Surrogate-model predictions

Within ML-HSE06, the N_O-V_O pair in monoclinic HfO2 (P21/c) is found to have a charge-conserving binding energy for N_O(+4) + v_O(+2) → N_O–v_O(+6) of -1.09 eV.

The In-on-C substitution directly beside the Ga_Si substitutional defect in 4H-SiC was studied in ML-estimated HSE06, where its binding energy with the Fermi level at mid-gap equals 0.29 eV.

A defect pair of a tellurium dopant on an oxygen site and vanadium at an interstitial site in θ-Al2O3 was studied in ML-hybrid DFT (HSE06) (remark: shallow levels aren't counted), where its (3+/4+) transition level above the valence band equals 0.79 eV.